# Surrogate-model predictions for possibly hypothetical materials (not calculations)

RbScBiBr6 [P312] by ML-r2SCAN+U+rVV10 → electron effective mass for density of states calculations 7.1 m_0
MgP₆Cl₁₉ [Pmma, orthorhombic] by ML-r2SCAN+rVV10 → electron effective mass for density of states calculations 6.5 m_0
BeZrVI₆ [P312, trigonal] by ML-r2SCAN+U+rVV10 → electron effective mass for density of states calculations 3.8 m_0
Ag₃InHfS₄ [P4̄3m, cubic] by ML-r2SCAN+rVV10 → electron effective mass for density of states calculations 1.00 m_0
NaLa3SiSe7 [P63] by ML-r²SCAN → electron effective mass for density of states calculations 1.35 m_0
Cs₂Sb₃As₃Te [P2₁/c, monoclinic] by ML-r2SCAN+rVV10 → electron effective mass for density of states calculations 0.91 m_0
Tl₂AuBr₄ [P4/mmm, tetragonal] by ML-r2SCAN+rVV10 → electron effective mass for density of states calculations 5.0 m_0
Ba₃Cd₆SiGe₃Sb₆O₈ [P3m1, trigonal] by ML-r²SCAN → electron effective mass for density of states calculations 0.44 m_0
Cs₂Hf₂O₅ [P2₁/c, monoclinic] by ML-r²SCAN → electron effective mass for density of states calculations 0.54 m_0
Ti₂VAs₂PO₁₂ [Imm2, orthorhombic] by ML-r2SCAN+U → electron effective mass for density of states calculations 7.7 m_0
AuGa3O6 [P2/m] by ML-r2SCAN+rVV10 → electron effective mass for density of states calculations 1.77 m_0
Ca₂ZnPN [P2₁/m, monoclinic] by ML-r²SCAN → electron effective mass for density of states calculations 2.63 m_0